* SnCuScS3 (space group C2/m, monoclinic): ML-HSE06 estimated energy band gap 1.38 eV